Neural-network predictions for materials that may not exist (not first-principles results)

Crystal & Symmetry & System & Theory & Remark & Result \\
\hline
glassy (Ta$_2$O$_5$)$_{0.63}$(Sc$_2$O$_3$)$_{0.37}$ & - & - & ML-r2SCAN+rVV10 & a learned potential made the glass & modulus of elasticity 107 GPa \\
Ga$_2$O$_3$ (gallia) & C2/m, monoclinic & Mg incorporated on the Ga sublattice & ML-r²SCAN & further charges may be stable & (0/−) charge transition level above the VBM 1.10 eV \\
Pd(001)/rock salt-type TaN(110) & - & - & ML-r2SCAN+rVV10 & this method failed a lab check & ideal work of separation 4.35 J/m2 \\
cubic Ni$_3$Ge(111)/cubic TiN(100) interface, coincidence cell 2 & - & - & ML-r2SCAN+rVV10 & this method failed a lab check & ideal work of separation 2.12 J/m2 \\